Neural-network predictions for materials that may not exist (not first-principles results)

Y_Ba in Ba₂ZnN₂ [I4/mmm] was studied in ML-HSE06 hybrid DFT (remark: further charges may be stable), where its (+/0) defect level above the top of the valence band equals 1.27 eV.
Within ML-r2SCAN+U and HSE06, CaMn₂PdF₈ [C2/c] is found to have a high-frequency dielectric constant of 2.54.
Within ML-r2SCAN meta-GGA, Au₃Sr/Al₂O₃ (remark: a learned potential made the glass) is found to have an unrelaxed work of separation of 1.34 J/m².
Within ML-r2SCAN meta-GGA, the (011) surface plane of Zn₅CN₂ [P222₁] is found to have a workfunction of 4.16 eV.